Estimates for ideal, clean interfaces

MoP(0001) (P6̄m2)/ScSb(100) (Fm3̄m) junction by ML-predicted r2SCAN+rVV10 -> work of separation (WoS) 3.25 J m-2
CuAu(101)/N-terminated Ta₂N(1̄21̄1) (ε-Fe2N type) by ML-predicted r2SCAN+rVV10 (remark: this method has passed no lab check, and failed one on pairs that react) -> interfacial cleavage energy 2.66 J m-2
Nb(110) (Im3̄m)/ScVO₄(101) (I4₁/amd) junction by ML-predicted r2SCAN+rVV10 (remark: this method failed a lab check: work of separation) -> work of separation (WoS) 2.37 J m-2
Sr₄As₂O(001) (I4/mmm)/NaMgF₃(101) (Pnma) junction by ML-predicted r2SCAN+rVV10 -> work of separation (WoS) 0.58 J m-2
Y₆WO₁₂(101̄1) (R3̄)/CuCl(110) (F4̄3m) junction by ML-predicted r2SCAN+rVV10 -> work of separation (WoS) 0.76 J m-2
Ti₂GaC(0001) (P6₃/mmc)/RuAl(111) (Pm3̄m) junction by ML-predicted r2SCAN+rVV10 -> work of separation (WoS) 5.03 J m-2
Fm-3m Pt(110) on Cmmm Nb5B6(010) by ML-predicted r2SCAN+rVV10 -> work of separation (WoS) 5.84 J m-2
F-43m CuI(100) on F-43m InAs(110) by ML-predicted r2SCAN+rVV10 -> work of separation (WoS) 0.41 J m-2
Cs₂GeF₆(111) (Fm3̄m)/InSe(0001) (R3m) junction by ML-predicted r2SCAN+rVV10 -> work of separation (WoS) 0.17 J m-2
YbSi₂(112̄0) (P6/mmm)/HoRh(111) (Pm3̄m) junction by ML-predicted r2SCAN+rVV10 -> work of separation (WoS) 3.2 J m-2
MgPdF₆(112̄0) (R3̄)/BeO(101̄0) (P6₃mc) junction by ML-predicted r2SCAN+rVV10 -> work of separation (WoS) 0.55 J m-2
RhTe(101̄0) (P6₃/mmc)/PbTe(110) (Fm3̄m) junction by ML-predicted r2SCAN+rVV10 (remark: this method failed a lab check: work of separation) -> work of separation (WoS) 0.44 J m-2
Fm-3m Pb(100) on I-42d AgGaSe2(101) by ML-predicted r2SCAN+rVV10 (remark: this method failed a lab check: work of separation) -> work of separation (WoS) 0.6 J m-2
Ru(101̄0) (P6₃/mmc)/TbHg(100) (Pm3̄m) junction by ML-predicted r2SCAN+rVV10 -> work of separation (WoS) 4.09 J m-2
P21/m HfTe3(001) on P6/mmm VB2(10-12) by ML-predicted r2SCAN+rVV10 -> work of separation (WoS) 1.78 J m-2
Dy(101̄1) (P6₃/mmc)/LiRhO₂(0001) (R3̄m) junction by ML-predicted r2SCAN+rVV10 (remark: this method failed a lab check: work of separation) -> work of separation (WoS) 2.57 J m-2
YP(100) (Fm3̄m)/Zr(0001) (P6₃/mmc) junction by ML-predicted r2SCAN+rVV10 -> work of separation (WoS) 2.4 J m-2
Ti(101̄1) (P6₃/mmc)/Ca₄As₂O(101) (I4/mmm) junction by ML-predicted r2SCAN+rVV10 (remark: this method failed a lab check: work of separation) -> work of separation (WoS) 1.76 J m-2
FeP₂(010) (Pnnm)/SiC(110) (F4̄3m) junction by ML-predicted r2SCAN+rVV10 -> work of separation (WoS) 2.39 J m-2
Fm-3m VH2(111) on I4/mmm Ba2HfS4(001) by ML-predicted r2SCAN+rVV10 (remark: this method failed a lab check: work of separation) -> work of separation (WoS) 0.58 J m-2
Cu(111) (Fm3̄m)/W(100) (Im3̄m) junction by ML-predicted r2SCAN+rVV10 -> work of separation (WoS) 4.06 J m-2
NbAu₂(101̄1) (P6/mmm)/Pt(111) (Fm3̄m) junction by ML-predicted r2SCAN+rVV10 -> work of separation (WoS) 4.1 J m-2
Pm-3m CoAl(110) on Fm-3m AgCl(100) by ML-predicted r2SCAN+rVV10 (remark: this method failed a lab check: work of separation) -> work of separation (WoS) 1.29 J m-2
RbLuSe₂(112̄0) (R3̄m)/RbHoS₂(112̄0) (R3̄m) junction by ML-predicted r2SCAN+rVV10 -> work of separation (WoS) 0.54 J m-2